# Learned estimates of DFT results (not first-principles results)

[ML-r2SCAN+rVV10] CuAlS2 [C222], at 300 K: isotopically pure lattice thermal conductivity = 6.5 W/(m K)
[ML-r²SCAN] Li6Ba3Ta2O11 [Pmma], at 300 K: isotopically pure lattice thermal conductivity = 2.09 W/(m K)
[ML-r2SCAN+rVV10] Rb4CeNpSeS8 [P1, #1], at T = 300 K: isotopically pure lattice thermal conductivity = 0.75 W/(m K)
[ML-r²SCAN] Be4TcTeAs3 [Cc, #9]: mean lattice thermal conductivity with one isotope of each element at 300 K by the Boltzmann equation in r2SCAN = 23.4 W/(m K)
[ML-r²SCAN] BaPd(SeO3)2 [C2/c, #15], at T = 300 K: isotopically pure lattice thermal conductivity = 1.52 W/(m K)
[ML-r2SCAN+rVV10] Na3SbSe3 [P213, #198]: mean lattice thermal conductivity with one isotope of each element at 300 K by the Boltzmann equation in r2SCAN = 0.56 W/(m K)
[ML-r2SCAN+rVV10] Ge2P2Te6 [Pc], at 300 K: isotopically pure lattice thermal conductivity = 0.57 W/(m K)
[ML-r²SCAN] CoGeO3 [Cmcm], at 300 K: isotopically pure lattice thermal conductivity = 11.1 W/(m K)
[ML-r²SCAN] NaMg4B3N6 [Im-3m, #229]: mean lattice thermal conductivity with one isotope of each element at 300 K by the Boltzmann equation in r2SCAN = 9.3 W/(m K)
[ML-r2SCAN+rVV10] Gd6Al2Zn2Se7S7 [C2, #5], temperature: 300: mean lattice thermal conductivity with one isotope of each element at 300 K by the Boltzmann equation in r2SCAN = 1.07 W/(m K)
[ML-r2SCAN+rVV10] Li3P (trilithium phosphide) [P63/mmc, #194]: mean lattice thermal conductivity with one isotope of each element at 300 K by the Boltzmann equation in r2SCAN = 3.9 W/(m K)
[ML-r2SCAN+rVV10] Rb3PO4 (rubidium orthophosphate) [Pnma, #62], at T = 300 K: isotopically pure lattice thermal conductivity = 0.70 W/(m K)
[ML-r²SCAN] Zn2SnO4 (dizinc stannate) [P4122, #91], at T = 300 K: isotopically pure lattice thermal conductivity = 10.0 W/(m K)
[ML-r2SCAN+U] Cu3Fe4AuO8 [R-3m, #166], at T = 300 K: isotopically pure lattice thermal conductivity = 15.6 W/(m K)
[ML-r2SCAN+rVV10] Ba4TeSe3 [R3m, #160]: mean lattice thermal conductivity with one isotope of each element at 300 K by the Boltzmann equation in r2SCAN = 2.82 W/(m K)
[ML-r2SCAN+rVV10] Ba9Al9Ge3Sb4P17 [C2/m, #12], temperature: 300: mean lattice thermal conductivity with one isotope of each element at 300 K by the Boltzmann equation in r2SCAN = 1.86 W/(m K)